Compound, Method, Remark, Work of separation [J/m²]
film of I4/mmm NbPd3(101) on Immm LiC(101), ML-r2SCAN+rVV10, this method failed a lab check, 2.1
film of Pm-3m HoHg(111) on Fm-3m sodium telluride (111), ML-r2SCAN+rVV10, this method failed a lab check, 0.8